# Approximate values from a learned model for possibly hypothetical materials

ML-r2SCAN+rVV10 with HSE06 band edges predicts that rhombohedral MoS2(0001) contacted by Ni3B(001) (remark: this method failed a lab check) has an n-SBH of 0.64 eV.
ML-r2SCAN+rVV10 with HSE06 band edges gives P-6m2 NbN(10-10) on Ia-3 In2O3(110) (remark: this method failed a lab check) an n-SBH of -0.41 eV.
ML-r2SCAN+rVV10 with HSE06 band edges predicts that Ba4P2O(001) (I4/mmm) contacted by NiGe(001) (remark: this method failed a lab check) has an n-SBH of 0.27 eV.
ML-r2SCAN+rVV10 with HSE06 band edges gives hexagonal MoTe2(0001) contacted by Ti2C(110) (remark: this method failed a lab check) an n-SBH of 0.39 eV.
ML-r2SCAN+rVV10 with HSE06 band edges predicts that ZnSe2(100) contacted by RuAl(100) (remark: this method failed a lab check) has an n-SBH of 1.20 eV.
ML-r2SCAN+rVV10 with HSE06 band edges gives Sc2S3(001) contacted by ZrNi3(10-11) (remark: this method failed a lab check) an n-SBH of 0.22 eV.
ML-r2SCAN+rVV10 with HSE06 band edges predicts that RuGa2(111) contacted by ZrPtGe(100) (remark: this method failed a lab check) has an n-SBH of 0.85 eV.
ML-r2SCAN+rVV10 with HSE06 band edges gives InSe(0001) (P63/mmc) contacted by TbHg(111) (remark: this method failed a lab check; 4f levels left out) an n-SBH of 0.75 eV.
ML-r2SCAN+rVV10 with HSE06 band edges gives InVO4(001) contacted by BaNbO3(100) (remark: this method failed a lab check) an n-SBH of 0.70 eV.
ML-r2SCAN+rVV10 with HSE06 band edges gives TiCoSb(110) contacted by hexagonal C(0001) (remark: this method failed a lab check) an n-SBH of 0.84 eV.
ML-r2SCAN+rVV10 with HSE06 band edges gives Tb6Te7(100) (P21/m) contacted by Pd3S(001) (remark: this method failed a lab check; 4f levels left out) an n-SBH of 0.48 eV.
ML-r2SCAN+rVV10 with HSE06 band edges predicts that Fd-3m NdPt2(110) on Fm-3m HfO2(110) (remark: this method failed a lab check; 4f levels left out) has an n-SBH of 1.86 eV.
ML-r2SCAN+rVV10 with HSE06 band edges gives ThCl4(101) contacted by InTe(111) (remark: this method failed a lab check) an n-SBH of 1.16 eV.
ML-r2SCAN+rVV10 with HSE06 band edges gives CoO(100) contacted by Nb2AlC(10-10) (remark: this method failed a lab check) an n-SBH of 1.98 eV.
ML-r2SCAN+rVV10 with HSE06 band edges gives Y2GeO5(110) contacted by NdB6(111) (remark: this method failed a lab check; 4f levels left out) an n-SBH of 1.54 eV.
ML-r2SCAN+rVV10 with HSE06 band edges gives In2O3(100) contacted by Bi3Se4(0001) (remark: this method failed a lab check) an n-SBH of -0.12 eV.
ML-r2SCAN+rVV10 with HSE06 band edges gives P63/mmc Ta2GaC(0001) on Fdd2 Ag2O3(010), fit 2 (remark: this method failed a lab check) an n-SBH of 0.47 eV.
ML-r2SCAN+rVV10 with HSE06 band edges predicts that La2Sn2O7(100) contacted by SrSn(001) (remark: this method failed a lab check) has an n-SBH of 0.62 eV.
ML-r2SCAN+rVV10 with HSE06 band edges predicts that Pm-3m ScAl3(110) on R-3m SrCN2(01-12) (remark: this method failed a lab check) has an n-SBH of 1.07 eV.
ML-r2SCAN+rVV10 with HSE06 band edges gives SrTiO3(100) contacted by Ni3Ge(100) (remark: this method failed a lab check) an n-SBH of 0.47 eV.
ML-r2SCAN+rVV10 with HSE06 band edges predicts that WS2(0001) contacted by PdTe(10-10) (remark: this method failed a lab check) has an n-SBH of 1.00 eV.
ML-r2SCAN+rVV10 with HSE06 band edges predicts that CaO(100) contacted by NbAs(101) (remark: this method failed a lab check) has an n-SBH of 2.10 eV.
ML-r2SCAN+rVV10 with HSE06 band edges gives SrCuAs(10-10) contacted by Hf(0001), lattice match 3 (remark: this method failed a lab check) an n-SBH of 0.60 eV.
ML-r2SCAN+rVV10 with HSE06 band edges predicts that P63/mmc Dy(0001) on Fm-3m TbN(100) (remark: this method failed a lab check; 4f levels left out) has an n-SBH of -0.35 eV.